Machine-learning estimates, not calculations

Task: estimate the estimated HSE06 result for a nearest-neighbor pair of tungsten at a hafnium site and lutetium substituting for hafnium in ferroelectric orthorhombic HfO2 (remark: shallow levels aren't counted).
Answer: -2/-4 transition level relative to the CBM (downward) 0.81 eV

Task: estimate the ML-HSE06 result for Ni on Al's site next to interstitial H in wurtzite AlN (remark: shallow levels aren't counted).
Answer: energy of the -2/-3 transition above the valence band top 5.56 eV

Task: estimate the ML-estimated HSE06 result for a vacancy left by a missing Al atom in the first coordination shell of an interstitial Fe atom in θ-Al2O3 (remark: shallow levels aren't counted).
Answer: E(-1/-2) − E_VBM 3.46 eV

Task: estimate the ML-estimated HSE06 result for one N atom in an interstitial position as a nearest neighbour of Ge on the La sublattice in hexagonal La2O3 in P-3m1 (remark: shallow levels aren't counted).
Answer: transition level for +2/0 relative to the VBM 2.39 eV

Q: What does surrogate HSE06 give for N_int in charge state +1 in Sc2O3 (bixbyite)?
A: The migration energy is 1.81 eV.

Q: What does ML-estimated HSE06 give for Li on Zn's site next to interstitial O in wurtzite ZnO?
A: The binding energy (positive if they attract) (Li_Zn(-1) + O_i(+1) → Li_Zn–O_i(0)) is 1.28 eV.

Q: What does ML-predicted HSE06 give for the nearest-neighbour pair of substitutional B on the Ge site and the Al_Ge substitutional defect in quartz-type GeO2 (remark: shallow levels aren't counted)?
A: The transition level for -1/-2 relative to the VBM is 3.01 eV.

Task: estimate the estimated HSE06 result for the nearest-neighbour pair of the Si-on-Sn substitution and the O vacancy in rutile SnO2 (remark: shallow levels aren't counted).
Answer: +1/0 level below the conduction band minimum 0.04 eV

Task: estimate the ML-estimated HSE06 result for the Be_Ce-Ga_Ce complex in fluorite CeO2.
Answer: association energy for Be_Ce(-2) + Ga_Ce(-1) → Be_Ce–Ga_Ce(-3) 0.28 eV

Q: What does ML-predicted HSE06 give for the 1NN complex of a vacant Si site with substitutional In on the C site in 4H-SiC (remark: shallow levels aren't counted)?
A: The transition level above valence band (-2/-3) is 3.03 eV.

Task: estimate the ML-HSE06 result for the O_As-Ta_Ga pair in zinc-blende GaAs (remark: shallow levels aren't counted).
Answer: E_C − ε(0/-1) 0.21 eV

Q: What does ML-predicted HSE06 give for the Ge_Cu-Na_Cu complex in cuprite Cu2O?
A: The binding energy of the pair in charge state -1 is 0.1 eV.

Q: What does ML-predicted HSE06 give for Mo substituting for Zr adjacent to Ge at a site normally held by Zr in monoclinic ZrO2 in P21/c?
A: The binding energy of the -3 complex is -0.26 eV.

Q: What does ML-HSE06 give for Ba substituting for B next to Ca on the B site in zinc-blende BAs (remark: shallow levels aren't counted)?
A: The +1/0 charge-state transition energy above the VBM is 0.37 eV.

Q: What does ML-estimated HSE06 give for P substituting for Si as a nearest neighbour of Sr substituting for Si in α-quartz SiO2?
A: The binding energy (positive if they attract) (between neutral defects) is 5.93 eV.

Task: estimate the surrogate HSE06 result for a vacancy left by a missing W atom with the Te-on-S substitution as its nearest neighbour in 2H-WS2 in P63/mmc (remark: shallow levels aren't counted).
Answer: ε(0/-1) measured down from the conduction band edge 1.15 eV

Task: estimate the estimated HSE06 result for a single Hf vacancy with Sc at a site normally held by Hf as its nearest neighbour in Hf0.5Zr0.5O2 in hafnia's polar orthorhombic form, with Hf and Zr in alternate (001) planes.
Answer: fixed-charge binding energy for Sc_Hf(-1) + v_Hf(-4) → Sc_Hf–v_Hf(-5) -0.49 eV

Q: What does ML-r2SCAN give for mobile interstitial Fe with charge +4 in HfSiO4 in I41/amd (zircon-type)?
A: The migration barrier is 0.82 eV.

Q: What does ML-estimated HSE06 give for Co migration by the interstitial mechanism in MgO in Fm-3m (rock-salt, charge +3)?
A: The migration enthalpy is 0.92 eV.

Task: estimate the ML-estimated HSE06 result for the Fe_In-Sn_In complex in zinc-blende InP.
Answer: binding energy (positive if they attract) (between neutral defects) 0.94 eV

Q: What does ML-estimated HSE06 give for the first-neighbour pair formed by Ta occupying one Ga site and one K atom in an interstitial position in monoclinic Ga2O3?
A: The stabilization energy of the pair in Ta_Ga(+1) + K_i(+1) → Ta_Ga–K_i(+2) is -0.33 eV.

Task: estimate the ML-estimated HSE06 result for Cl occupying one F site and the C_F substitutional defect side by side in fluorite CaF2 (remark: shallow levels aren't counted).
Answer: thermodynamic +3/+1 level above the valence band 4.11 eV

Task: estimate the ML-predicted HSE06 result for C on O's site next to K on Si's site in Si2N2O in Cmc21.
Answer: energy lowering upon pairing, C_O(-2) + K_Si(-3) → C_O–K_Si(-5) -2.58 eV

Q: What does ML-predicted HSE06 give for F substituting for O next to substitutional Fe on the Ti sublattice in rutile TiO2?
A: The binding energy associated with F_O(+1) + Fe_Ti(+1) → F_O–Fe_Ti(+2) is -0.03 eV.

Task: estimate the surrogate HSE06 result for a chromium atom at an interstitial site beside indium on the silicon site in beta-Si3N4.
Answer: neutral complex dissociation energy 4.02 eV

Q: What does ML-r2SCAN give for La_i with charge +3 in ZnTe in F-43m (zinc-blende)?
A: The migration barrier is 1.32 eV.

Q: What does estimated HSE06 give for the Si-on-C substitution and Sn at a site normally held by C on neighbouring sites in diamond?
A: The binding energy, neutral complex from neutral partners is -3.18 eV.

Task: estimate the ML-predicted HSE06 result for Mg occupying one B site with Ga on the B sublattice as its nearest neighbour in bulk hexagonal BN (remark: shallow levels aren't counted).
Answer: transition level below conduction band (+1/0) 4.26 eV

Task: estimate the ML-estimated HSE06 result for Lu on Ga's site next to Si on In's site in CuAu-I ordered InGaAs2 (an ordered alloy).
Answer: binding energy (positive if they attract) (Lu_Ga(0) + Si_In(+1) → Lu_Ga–Si_In(+1)) 0.14 eV

Task: estimate the estimated HSE06 result for Cu occupying one Ga site with substitutional Sn on the Ga site as its nearest neighbour in wurtzite GaN.
Answer: binding energy (positive if they attract) (Fermi level at mid-gap) 0.79 eV

Task: estimate the ML-predicted HSE06 result for a single Ge atom replacing In and Ag substituting for In side by side in crystalline InGaZnO4, with Ga and Zn ordered in rows (remark: shallow levels aren't counted).
Answer: 0/-1 charge-state transition energy above the VBM 1.13 eV

Task: estimate the ML-predicted HSE06 result for the Pd_Ge-Zn_Ge complex in germanium.
Answer: binding energy (positive if they attract) (Fermi level at mid-gap) 0.59 eV